Estimates from a network trained on simulations for materials that may not exist (not calculations)

Formula & Symmetry & Functional & Hole mass [m_e] \\
\hline
C$_{10}$H$_{7}$NS & P$\bar{1}$, triclinic & ML-r2SCAN+rVV10 & 5.8 \\
Zn9Hg3Sb4Se6S12 & C2 & ML-r2SCAN+rVV10 & 1.30 \\
I$_{22}$H$_{12}$Br$_{2}$ & P1, triclinic & ML-r2SCAN+rVV10 & 1.97 \\
AgRhBr$_{2}$Cl$_{2}$ & C2/c, monoclinic & ML-r2SCAN+rVV10 & 2.44 \\
Sn$_{3}$B$_{23}$H$_{30}$N$_{14}$ & P1, triclinic & ML-r2SCAN+rVV10 & 4.9 \\
BaGa$_{4}$O$_{7}$ & P4/mmm, tetragonal & ML-r²SCAN & 2.48 \\
BaRa$_{4}$O$_{5}$ & C2/m, monoclinic & ML-r²SCAN & 1.26 \\
SrZrZn$_{2}$S$_{3}$O$_{14}$ & P$\bar{3}$, trigonal & ML-r²SCAN & 5.7 \\
FrLa$_{2}$Sb$_{3}$S$_{8}$ & Pc, monoclinic & ML-r2SCAN+rVV10 & 1.21 \\
Al$_{5}$As$_{2}$PSe$_{3}$ & Pmm2, orthorhombic & ML-r²SCAN & 0.90 \\
Tl$_{9}$BiTe$_{6}$ & Cmce, orthorhombic & ML-r2SCAN+rVV10 & 0.33 \\
RbLiZnO$_{2}$ & C2/m, monoclinic & ML-r²SCAN & 3.4 \\
H$_{28}$C$_{24}$Se$_{9}$Br$_{4}$O$_{3}$ & P2$_{1}$, monoclinic & ML-r2SCAN+rVV10 & 7.3 \\
KLi2VSe4 & Ama2 & ML-r²SCAN & 1.28 \\
K$_{2}$In$_{3}$I$_{5}$ & C2/m, monoclinic & ML-r2SCAN+rVV10 & 1.11 \\
Ca(OCN)2 & Aea2, no. 41 & ML-r²SCAN & 2.97 \\